the Ag2CuO4(1 2 3) surface in I41/a was studied in ML-r²SCAN+U+rVV10, where its valence band maximum below the vacuum level equals 6.47 eV.

The (10-17) surface of NaAg3Sc4S8 in R-3m was studied in ML-r2SCAN meta-GGA, where its valence band maximum below the vacuum level equals 5.42 eV.

Within ML-r2SCAN meta-GGA, the BBr3K(1 0 0) surface in P21/c is found to have a valence band maximum below the vacuum level of 6.52 eV.

the Ca2N3Pa(1 0 -1) surface in C2/m was studied in ML-r²SCAN+rVV10, where its valence band maximum below the vacuum level equals 3.31 eV.

the As3Mg6Sb(1 1 1) surface in Ia-3 was studied in ML-r2SCAN meta-GGA, where its valence band maximum below the vacuum level equals 4.42 eV.

The (10-1) surface of Sm8YFe7O24 in P-1 was studied in ML-r2SCAN meta-GGA (remark: 4f levels left out), where its valence band maximum below the vacuum level equals 5.03 eV.

Within ML-r²SCAN+U, the Mn2Ni2O9(0 1 0) surface in Cmce is found to have a valence band maximum below the vacuum level of 7.60 eV.

Within ML-r2SCAN meta-GGA, the BeN4SiZnZr(0 1 0) surface in Pc is found to have a valence band maximum below the vacuum level of 4.87 eV.

Within ML-r2SCAN meta-GGA, the GeMn3O8Te(1 0 0) surface in P23 is found to have a valence band maximum below the vacuum level of 5.23 eV.

Within ML-r2SCAN meta-GGA, the (001) surface of AgAl2AsTe2 in I-4m2 is found to have a valence band maximum below the vacuum level of 4.72 eV.

Within ML-r²SCAN+rVV10, the tin carbide(11-20) surface in P63mc is found to have a valence band maximum below the vacuum level of 5.23 eV.

the FeSiTe5Y(1 1 1) surface in C2/c was studied in ML-r2SCAN meta-GGA, where its valence band maximum below the vacuum level equals 5.23 eV.